Compound  Space group  System  Method  Remark  Result
triclinic HfTi<sub>3</sub>O<sub>8</sub>  P1, No. 1  O interstitial, under the most favorable growth conditions for the defect  ML-r²SCAN with HSE06 band edges  further charges may be stable  defect formation enthalpy with the Fermi energy at midgap 2.78 eV
non-crystalline Ti–Si–P (88 at.% Ti, 4 at.% Si and 8 at.% P)  -  -  ML-r2SCAN  a learned potential made the glass; the modulus is about 15% above a fully relaxed glass's  Young modulus 111 GPa
β′-NbRu (111) covered by delafossite PtCoO<sub>2</sub> (0001), fit 2  -  -  ML-r²SCAN+rVV10  this method failed a lab check  interfacial work of separation 6.36 J/m^2
ZnCoO2  R3m  -  ML-r²SCAN+U+rVV10  -  heat of formation -1.44 eV atom⁻¹
BiGa2Al(ScO3)4  C2  -  ML-r2SCAN  -  electronic dielectric constant 4.52
rhombohedral CaY<sub>6</sub>SnO<sub>12</sub>  R3, No. 146  -  ML-HSE06  -  predicted E<sub>g</sub> 5.36 eV
W-terminated W<sub>2</sub>B (001) (CuAl2 structure)–Ir (111) interface  -  -  ML-r²SCAN+rVV10  this method failed a lab check  interfacial work of separation 6.35 J/m^2
Ba2Ag(PO4)2  P21/c  -  ML-r2SCAN  -  static k value 8.9
Fr4SrCdPo4  I222  -  ML-r²SCAN+rVV10  -  bulk modulus B<sub>0</sub> 12.3 GPa
tetragonal Ni<sub>3</sub>Rh<sub>5</sub>  P4/mmm, No. 123  Ni/Rh site exchange, charge: 0  ML-r2SCAN  -  site-exchange energy for two neighboring atoms -0.10 eV
TaNi<sub>2</sub>Ga/GaN (000-1) interface  -  -  ML-r²SCAN with HSE06 band edges  this method failed a lab check  φ<sub>Bn</sub> 0.97 eV
Si–As–Sb–Te glass (11 at.% Si, 18 at.% As, 18 at.% Sb and 53 at.% Te)  -  -  an ML model of a learned potential  -  ρ 5.27 g/cc
yttrium silicon germanium oxide glass (Si/(Y+Si+Ge) = 0.38, Ge/(Y+Si+Ge) = 0.23)  -  -  ML-r²SCAN with HSE06's shift  a learned potential made the glass; this method failed a lab check  predicted Tauc optical gap 5.66 eV
orthorhombic Rb<sub>2</sub>FeF<sub>5</sub>  Pnma, No. 62  T/K = 300  ML-r²SCAN+U  -  lattice contribution to thermal conductivity in the isotopically pure limit 0.95 W m-1 K-1
La3Fe2Bi3O14  P21  La and Fe on each other's sites, charge: 0  ML-r²SCAN+U  -  site-exchange energy for two neighboring atoms 1.55 eV
NaLiCr2W4O16  C2/c  at 300 K  ML-r²SCAN+U  -  lattice contribution to thermal conductivity in the isotopically pure limit 2.93 W m-1 K-1
K2AcNpO6  P-1  -  ML-r2SCAN  -  bulk modulus B<sub>0</sub> 74 GPa
Se–S glass (46 at.% Se and 54 at.% S)  -  -  an ML model of a learned potential  -  ρ 2.97 g/cc
TiAl-terminated Ti<sub>3</sub>AlN (001) (antiperovskite structure)–Os (0001) interface  -  -  ML-r²SCAN+rVV10  this method failed a lab check  interfacial work of separation 4.72 J/m^2
orthorhombic SrSnO<sub>3</sub>  Pnma, No. 62  K-for-Sr substitution  ML-r²SCAN with HSE06 band edges  further charges may be stable  E(0/−) - E<sub>VBM</sub> 0.83 eV
triclinic Na<sub>2</sub>Sr<sub>4</sub>(S<sub>2</sub>)<sub>5</sub>  P-1, No. 2  (10-2) slab  ML-r2SCAN  -  specific surface energy 0.36 J/m^2
NaSbO<sub>3</sub>/NaTaO<sub>3</sub> heterostructure on a (001) NaNbO<sub>3</sub> substrate  -  -  an ML model of a dielectric-dependent hybrid + spin-orbit coupling  this method failed a lab check  valence band offset E<sub>v</sub>(NaSbO<sub>3</sub>) − E<sub>v</sub>(NaTaO<sub>3</sub>) -0.43 eV
hexagonal Ti  P6<sub>3</sub>/mmc, No. 194  dilute limit of Se doping  ML-r2SCAN  -  solution energy relative to the elemental solute -1.10 eV
Bi (01-12)/1L h-BN contact  -  -  ML-r²SCAN+rVV10  -  unrelaxed work of adhesion 0.27 J/m^2